Formula  Symmetry  Method  Result
tetragonal LiGdOSe  P4/nmm  ML-r²SCAN  hole mass 0.8 m_e
rhombohedral Bi5Al3Cl12  R-3c  ML-r2SCAN+rVV10  hole mass 8 m_e
Fr2MoCl6  Fm-3m  ML-r2SCAN+U+rVV10  hole mass 7 m_e
tetragonal Ag2ZnBe3In2Te8  P-4  ML-HSE06 with spin-orbit coupling where it matters, averaged at 300 K, over all directions  mean hole mass in HSE06 0.4 mₑ
monoclinic C11Br14N2O  C2/c  ML-r2SCAN+rVV10  hole mass 6 m_e
orthorhombic RbAgUS3  Cmcm  ML-r2SCAN+rVV10  hole mass 5 m_e
MgOsF6  C2/m  ML-r2SCAN+rVV10  hole mass 16 m_e
cubic Ag4BaPd3F12  Im-3  ML-r²SCAN  hole mass 4 m_e
Cs4GeSiS6  Cm  ML-r2SCAN+rVV10  hole mass 6 m_e
Fe2P4O9  C2/c  ML-r2SCAN+U  hole mass 17 m_e
K3Mg2TaO6  C2/m  ML-r²SCAN  hole mass 3.2 m_e
KRbSc10Se16  P-6  ML-r²SCAN  hole mass 0.9 m_e